Crystal  Symmetry  System  Method  Remark  Result
NaNi2F9  C2  -  ML-r2SCAN+U and HSE06  -  total (electronic + ionic) dielectric constant 4.87
double perovskite Sm2NiMnO6  -  neutral O vacancy, under oxygen-rich conditions  ML-r2SCAN meta-GGA  -  E_form 4.19 eV
Ba2Bi2Te5  P-3  neutral Te vacancy, Te-rich  ML-r2SCAN+rVV10  -  E_form 1.80 eV
Sc2InCuAsS3  P-1  neutral S vacancy, under sulfur-rich conditions  ML-r2SCAN meta-GGA  -  E_form 3.34 eV
LaScIrCu  F-43m  -  ML-r2SCAN meta-GGA  -  compression modulus 102 GPa
chalcopyrite CuInTe2 (001) deposited on rhombohedral NaScO2 (10-14)  -  -  ML-r2SCAN+rVV10 with HSE06 band edges  -  valence-band offset (CuInTe2 minus NaScO2) 1.13 eV
(1 1 3)-oriented Pr2ZrSb4 surface  P-4m2  -  ML-r2SCAN+rVV10  -  γ_surf 0.99 J/m^2
orthorhombic GeF2 (101) deposited on orthorhombic SrHfO3 (010)  -  -  ML-r2SCAN+rVV10 with HSE06 band edges  -  valence-band offset (GeF2 minus SrHfO3) 0.64 eV
V12CN3  C2/m  (10-1) surface  ML-r2SCAN meta-GGA  -  work function Φ 3.75 eV
Pb2ZrTiO6  R3m  Bi on Pb's site  ML-HSE06 hybrid DFT  further charges may be stable  trap level E_t − E_v (+1/0) 3.30 eV
Sr8BiGe5  I-4  -  ML-r2SCAN+rVV10  -  estimated energy gap 0.00 eV
(0 1 0)-oriented PbB2O5 surface  P2_1/c  -  ML-r2SCAN meta-GGA  -  γ_surf 0.75 J/m^2
(11-20)-oriented Lu3YC3 surface  R3c  -  ML-r2SCAN meta-GGA  -  γ_surf 1.74 J/m^2
Ni2RhTe6  Pmmn  -  ML-r2SCAN+rVV10  -  estimated energy gap 0.00 eV
Sr6Mg4In3Ga2  R3  -  ML-r2SCAN meta-GGA  -  plasma energy ħω_p 2.12 eV
YAl2  Imma  Al migration by the vacancy mechanism, path: the easiest  ML-r2SCAN on a learned potential's paths  -  E_m 0.65 eV
(0 0 1)-oriented ZnNbC2 surface  P4/nmm  -  ML-r2SCAN meta-GGA  -  γ_surf 0.87 J/m^2
(0001)-oriented In2ZnS4 surface  R-3m  -  ML-r2SCAN+rVV10  -  VBM depth below vacuum 6.05 eV
Ba4InGaSiGe4  I4/mmm  (001) surface  ML-r2SCAN meta-GGA  -  work function Φ 2.06 eV
TmOCl  R-3m  (01-12) surface, from the bulk band edges  ML-r2SCAN+U  4f levels left out  VBM depth below vacuum 7.57 eV
CsPbVS4  P212121  -  ML-HSE06 hybrid DFT  -  estimated energy gap 2.54 eV
Zn2V2O7  C2/c  Zn on V's site  ML-HSE06 hybrid DFT  further charges may be stable  acceptor ionization energy (0/-1) 2.32 eV
a-Si0.43Sb0.25Te0.24Se0.08  -  -  ML-r2SCAN meta-GGA  a learned potential made the glass  ε_s 17.7
ZnAg2GaSi  I4mm  -  ML-r2SCAN meta-GGA  -  estimated energy gap 0.00 eV